Sr3V3Zn3Pd3Pt2 (P-3m1) by ML-r2SCAN -> Debye temperature 231 K
RbK2CrO4 (Fmm2) by ML-r2SCAN+U -> distance to the next valence band of its spin 2.299 eV
rhombohedral strontium hexafluoroplumbate(IV) (R$\bar{3}$m) by ML-r2SCAN shifted to the HSE06 gap -> direct absorption at 589 nm 0.0 per μm
hexagonal Co$_7$Ge$_4$ (P$\bar{6}$m2) by ML-r2SCAN (remark: probably metallic, and in good metals electrons carry most of the heat) -> minimum lattice thermal conductivity 1.05 W/(m K)
orthorhombic BiY$_7$O$_{12}$ (I2$_1$2$_1$2$_1$) by ML-r2SCAN -> largest longitudinal e 0.25 C/m²
Zr4TcAg3Pt (P-3m1) by ML-r2SCAN -> interband ε2 (0.75 eV) 55
MgRh2B2 (Fddd) by ML-r2SCAN -> resistivity times mean free path along worst axis 91 ×10⁻¹⁶ Ω m²
tetragonal Hf$_3$ZrPd$_2$ (P4mm) by ML-r2SCAN -> absorption of a small sphere in water (400 to 700 nm) 14.4 μm²/μm³
tetragonal Zn$_4$In$_3$ (I4/mmm) by ML-r2SCAN -> rms Fermi velocity 14.3 ×10⁵ m/s
Sc15Tl18Pt4Rh3 (C2/m) by ML-r2SCAN -> resistivity times mean free path along worst axis 53 ×10⁻¹⁶ Ω m²
zirconium(0001)/XeF$_3$(11$\bar{1}$) by ML-r2SCAN+rVV10 with HSE06 band edges (remark: this method failed a lab check) -> hole barrier 2.67 eV
trigonal manganous chloride (P$\bar{3}$m1) by ML-r2SCAN+U+rVV10 -> longitudinal sound speed 3.66 km/s